Estimated by a model fitted to DFT

According to surrogate r2SCAN+rVV10, Pnnm In4Se3(010) on P63mc KSnAs(10-10) has a W$_{sep}$ of 0.46 J/m2.
According to surrogate r2SCAN+rVV10, an orthorhombic Ag$_{3}$Sn (001)/hexagonal Sm (0001) junction has a W$_{sep}$ of 2.37 J/m2.